Estimates, from a fitted model

For each compound: ML-estimated band gap [eV]; ML-estimated atomic volume [Å³]
Cs2Zr0.24Sn2.76Sb2S10 2.19 28
Rb3VW3O13 2.74 16.0
Li2MoS4 2.23 22
TaNaNb2S10 1.18 21
CdSe0.58S0.42 1.92 27
Sn0.4978Cd0.4978Te 0.37 30
Ba2As1.5Sb0.5S5 1.97 27
BaTiN2 1.64 16.2